Surrogate-model predictions

crystal; method; work of separation per unit area [J/m²]
CsICl2(10-11) deposited on La2O2S(01-11); ML-r2SCAN+rVV10; 0.74